Surrogate-model predictions

formula, theory, remark, result
Im-3m Ir3Ge7(110) on Pm-3m BaSnO3(100), surrogate r²SCAN+rVV10, this method failed a lab check: work of separation, work of interfacial separation 1.4 J m⁻²
tetragonal Sn(101) deposited on tetragonal Ca4Sb2O(001), surrogate r²SCAN+rVV10, this method failed a lab check: work of separation, work of interfacial separation 0.8 J m⁻²
tetragonal NbAs(001) deposited on C15 YPt2(100), surrogate r²SCAN+rVV10, -, work of interfacial separation 3.6 J m⁻²
cubic VH2(110) deposited on hexagonal YCu5(10-10), surrogate r²SCAN+rVV10, -, work of interfacial separation 2.6 J m⁻²
trigonal Ta2C(0001) deposited on monoclinic Co2Al9(101), surrogate r²SCAN+rVV10, -, work of interfacial separation 4.5 J m⁻²
cubic SrO(100) deposited on tetragonal BiOBr(001), surrogate r²SCAN+rVV10, -, work of interfacial separation 0.4 J m⁻²
body-centered tetragonal In(001) deposited on tetragonal PdS(001), surrogate r²SCAN+rVV10, this method failed a lab check: work of separation, work of interfacial separation 1.7 J m⁻²
Pm-3m NbRh3(111) on Pm-3m PrHg(111), surrogate r²SCAN+rVV10, -, work of interfacial separation 3.2 J m⁻²
hexagonal Ru(10-10) deposited on cubic BP(110), surrogate r²SCAN+rVV10, this method failed a lab check: work of separation, work of interfacial separation 3.8 J m⁻²
P6/mmm NbAu2(10-10) on P6/mmm LaGa2(0001), surrogate r²SCAN+rVV10, -, work of interfacial separation 3.5 J m⁻²
Pnma LaGaO3(100) on Pnma YScO3(100), surrogate r²SCAN+rVV10, -, work of interfacial separation 3.1 J m⁻²
P63/mmc Hf3Al3C5(0001) on P63/mmc Tc(10-11), surrogate r²SCAN+rVV10, -, work of interfacial separation 4 J m⁻²
tetragonal Mo5Ge3(101) deposited on perovskite YScO3(110), surrogate r²SCAN+rVV10, this method failed a lab check: work of separation, work of interfacial separation 1.8 J m⁻²
Tl(0001) deposited on Ti-terminated 211 MAX-structured Ti2SnC(0001), surrogate r²SCAN+rVV10, "this method has passed no lab check, and failed one on pairs that react", work of separation (WoS) 2.3 J m⁻²
L12 ScRh3(100) deposited on orthorhombic Ti6Ge5(010), surrogate r²SCAN+rVV10, -, work of interfacial separation 4.7 J m⁻²
hexagonal SrAg5(0001) deposited on TaN(10-10) (P-6m2), surrogate r²SCAN+rVV10, -, work of interfacial separation 1.8 J m⁻²
hexagonal YGa2(10-11) deposited on orthorhombic PtSi(101), surrogate r²SCAN+rVV10, -, work of interfacial separation 2.5 J m⁻²
bcc Cs(110) deposited on fcc Th(111), surrogate r²SCAN+rVV10, -, work of interfacial separation 0.4 J m⁻²
Pm-3m BaNbO3(100) on R3m BaTiO3(11-20), surrogate r²SCAN+rVV10, this method failed a lab check: work of separation, work of interfacial separation 1.8 J m⁻²
monoclinic NdSe2(100) deposited on half-Heusler VFeSb(100), surrogate r²SCAN+rVV10, -, work of interfacial separation 1.9 J m⁻²
hexagonal TaSi2(0001) deposited on orthorhombic IrSi(101), surrogate r²SCAN+rVV10, -, work of interfacial separation 3.5 J m⁻²
cubic Fe(110) deposited on orthorhombic Ag2BaSnS4(100), surrogate r²SCAN+rVV10, this method failed a lab check: work of separation, work of interfacial separation 2 J m⁻²
cubic RhSi(100) deposited on tetragonal TiAl3(112), surrogate r²SCAN+rVV10, -, work of interfacial separation 2.9 J m⁻²
Pm-3m ScPd3(100) on Im-3m Ta(111), surrogate r²SCAN+rVV10, -, work of interfacial separation 4.1 J m⁻²